# ML estimates (not first-principles results)

Calculations on the (101) surface of Sc2Tc3Si4 (P21/c) with ML-r2SCAN yield a work function Φ of 4.1 eV.
Calculations on the InAs0.75P0.25/Zn0.625Cd0.375S0.5Te0.5 heterojunction on a (110) GaSb substrate with ML-HSE06 with spin–orbit coupling (remark: this method failed a lab check) yield a band offset VBM(InAs0.75P0.25) − VBM(Zn0.625Cd0.375S0.5Te0.5) of 0.3 eV.
With ML-r2SCAN+rVV10, we obtain for Mg2Sc2In2Sb2Se5O6 (Pmc21, No. 26) a bulk elastic modulus of 63 GPa.
Calculations on Fe2Ni9Au (P4/mmm, No. 123) with ML-r2SCAN yield a plasma frequency of 5.7 eV.
Calculations on CdIn4Ag2As2Se5 (C2221, No. 20) with ML-r2SCAN and r2SCAN+rVV10 yield a high-frequency dielectric constant of 10.
Calculations on melt-quenched amorphous Zn0.43Sn0.35Ge0.22Ox with ML-r2SCAN+rVV10 (remark: a learned potential made the glass) yield a formation energy per atom (E_form) of -1.7 eV/atom.
Calculations on the (100) surface of BeCdGe2As4 (I-4) with ML-r2SCAN yield an ionization potential of 5.0 eV.
Calculations on magnesium metaphosphate (Amm2, No. 38) with ML-r2SCAN (remark: without LO-TO splitting) yield an ω_max(Γ) of 1326 cm⁻¹.
Calculations on Na3AlAs2 (010) (Ibam, No. 72) with ML-r2SCAN+rVV10 yield an ionization potential of 2.9 eV.
With ML-HSE06+D3, we obtain for Cd5SeS4 (R3m, No. 160) a predicted energy gap of 1.7 eV.
Calculations on a Mg dopant on a Cu site in LaBiCu2O2Se2 (P4mm, No. 99) with ML-HSE06 (remark: further charges may be stable) yield a charge-state transition level (+1/0) referenced to the VBM of 1.0 eV.
Calculations on I41/a ZrGeO4(001) on a R-3m Ti5Al2C3(0001) substrate with ML-r2SCAN+rVV10 (remark: this method failed a lab check) yield a W_sep of 3.9 J/m2.
Calculations on the In0.625Al0.25Ga0.125As/In0.5625Ga0.4375As0.5625Sb0.4375 heterojunction on a (110) GaSb substrate with ML-HSE06 with spin–orbit coupling (remark: this method failed a lab check) yield a band offset CBM(In0.5625Ga0.4375As0.5625Sb0.4375) − CBM(In0.625Al0.25Ga0.125As) of 0.1 eV.
With ML-r2SCAN+rVV10, we obtain for ML GaSe on a Cd(10-10) electrode an unrelaxed work of separation W_sep of 0.3 J/m2.
With ML-r2SCAN+rVV10 with HSE06 band edges, we obtain for the I41/a SrZnF4(101)/Imma MgB7(010) interface a band offset VBM(SrZnF4) − VBM(MgB7) of -5.3 eV.
Calculations on monolayer HfS2 on Ti2CCl2 with ML-r2SCAN+rVV10 yield an unrelaxed work of separation W_sep of 0.2 J/m2.
With ML-r2SCAN, we obtain for Hf in Cu at 900 K a GB segregation free energy of -0.8 eV.
With ML-r2SCAN+rVV10 with HSE06 band edges, we obtain for F-43m ScPdSb(100) contacted by Cmcm CrB(010) (remark: this method failed a lab check) an n-SBH of 0.5 eV.
Calculations on Mo13W3 (Amm2) with ML-r2SCAN yield a bulk elastic modulus of 283 GPa.
With ML-r2SCAN, we obtain for BaZr2AlSiHO9 (P-1, No. 2) a formation energy from the elements of -3.2 eV/atom.
With an ML model of the study of adsorption in HSE06 (starting from r2SCAN+rVV10's structures), we obtain for SbIrRh (20-1) (C2/m, No. 12) a ΔE_Cl* (HSE06) of -0.8 eV.
With ML-r2SCAN+rVV10, we obtain for melt-quenched amorphous In–Ge–As–Se (20 at.% In, 17 at.% Ge, 5 at.% As and 58 at.% Se) (remark: a learned potential made the glass) a volumetric mass density of 5.0 g/cm3.
Calculations on Ga on Mg's site in MgNb2O6 (Pbcn) (in the growth that favours it most) with ML-r2SCAN with HSE06 band edges (remark: further charges may be stable) yield an energy of defect formation with the Fermi level at the gap centre of -1.0 eV.
With ML-PBEsol, we obtain for the (201) surface of TiTaN (P4/nmm) a surface energy of 2.5 J/m2.
With ML-r2SCAN, we obtain for amorphous La79P12Zr9 oxynitride with 54% N (remark: a learned potential made the glass) a static k value of 28.
Calculations on the MoTl–a-ZrO2 interface with ML-r2SCAN (remark: a learned potential made the glass; this method failed a lab check) yield a gate electrode EWF of 4.0 eV.
Calculations on Ca2HfMoO6 (P-1) with ML-r2SCAN (remark: without LO-TO splitting) yield an ω_max(Γ) of 790 cm⁻¹.
Calculations on GaSiSe (R-3m, No. 166) with ML-r2SCAN and r2SCAN+rVV10 yield a low-frequency dielectric constant of 10.
With ML-r2SCAN+rVV10 with HSE06 band edges, we obtain for the H interstitial in Mg2BeCd3Sb6 (Pmn21, No. 31) (in the growth regime where the defect forms most readily) (remark: further charges may be stable) an energy of defect formation with the Fermi level at the gap centre of 1.5 eV.
Calculations on P63/mmc Be(10-10) on a Cm InGa3N4(010) [wurtzite (11-20)] substrate with ML-r2SCAN+rVV10 (remark: this method failed a lab check) yield a W_sep of 2.3 J/m2.
With ML-r2SCAN, we obtain for Au2CdSc (100) (P21/m, No. 11) a work function Φ of 4.2 eV.
Calculations on the In0.8125Ga0.1875As0.6875P0.3125/Cd0.375Mg0.625S0.625Se0.125Te0.25 heterojunction on a (001) InP substrate with ML-HSE06 with spin–orbit coupling (remark: this method failed a lab check) yield a band offset CBM(Cd0.375Mg0.625S0.625Se0.125Te0.25) − CBM(In0.8125Ga0.1875As0.6875P0.3125) of 0.7 eV.